Machine-learning estimates, not calculations

BaSnF6(10-10) deposited on PrAlO3(01-12) was studied in ML-r²SCAN+rVV10, where its work of separation equals 1.3 J/m².
VTc(100) deposited on Nb3Ge(111) was studied in ML-r²SCAN+rVV10, where its work of separation equals 5.1 J/m².
MnAl(201) deposited on AgCuS(110) was studied in ML-r²SCAN+rVV10 (remark: this method failed a lab check: work of separation), where its work of separation equals 2.1 J/m².
In(101) deposited on SrF2(110) was studied in ML-r²SCAN+rVV10 (remark: this method failed a lab check: work of separation), where its work of separation equals 0.4 J/m².
MgSb2O6(001) deposited on SrMg2Bi2(10-11) was studied in ML-r²SCAN+rVV10, where its work of separation equals 2 J/m².
SrGa2Te4(110) deposited on InSe(0001) [P-6m2] was studied in ML-r²SCAN+rVV10, where its work of separation equals 0.2 J/m².
Within ML-r²SCAN+rVV10, CoGa3(001) deposited on NdSb(100) is found to have a work of separation of 1.9 J/m².
Within ML-r²SCAN+rVV10, F-43m AlSb(110) on R-3m Sr2NI(10-14) is found to have a work of separation of 0.7 J/m².